Estimates, from a fitted model

The ML-estimated unit-cell parameter a of TiMn0.1305Cd0.0145Se2 (P-3m1) is on the order of 3.78 ångströms.
As discussed, the ML-estimated lattice constant a of Dy1.5Sm0.5Zr2O7 (Fd-3m) is 7.96 ångströms.
Parameter used for Ti3N4 (R-3m) — ML-estimated lattice constant a: 6.208 Å